Estimated by a model fitted to DFT

Compound  Theory  Remark  W_sep [J/m2]
PtCoO2(01-12)/PtAs2(110) junction  estimated r2SCAN+rVV10  this method failed a lab check: work of separation  1.62
K2MgH4(001)/MgAs4(101) junction  estimated r2SCAN+rVV10  -  0.52
Pnma Pt2Ge3(001) on I4/mmm Bi2O2Se(112)  estimated r2SCAN+rVV10  this method failed a lab check: work of separation  1.18
Nb2GaC(0001)/MoO3(100) junction  estimated r2SCAN+rVV10  this method failed a lab check: work of separation  3.87
Nb5B6(010)/hexagonal GaN(10-10) junction  estimated r2SCAN+rVV10  this method failed a lab check: work of separation  3.01
Pt3Sn(111) on a TiB(101) substrate  estimated r2SCAN+rVV10  this method has passed no lab check, and failed one on pairs that react  3.63
CuAu(110)/CoB(001) junction  estimated r2SCAN+rVV10  -  3.33
GaSb(111)B/BaSe3(100) junction  estimated r2SCAN+rVV10  -  1.17
Ag(100)/Ir3Ge7(100) junction  estimated r2SCAN+rVV10  -  1.91
ZrB2(0001)/Y4C5(010) junction  estimated r2SCAN+rVV10  -  4.05
Ir3Si(110)/NdPt2(110) junction  estimated r2SCAN+rVV10  -  4.18
Cmcm Pd3Te2(010) on Pm-3m ThTe(111)  estimated r2SCAN+rVV10  -  2.95
Ti2AlN(10-10)/Pt2Ge3(100) junction  estimated r2SCAN+rVV10  -  2.33
Sr3Ti2O7(001)/ZnSe(110) junction  estimated r2SCAN+rVV10  -  0.67
TiAl(101) on a ThO2(110) substrate  estimated r2SCAN+rVV10  this method failed a lab check: a work of adhesion's change between two substrates  1.35
Nb3B2(100)/Ta2AlC(0001) junction  estimated r2SCAN+rVV10  -  5.22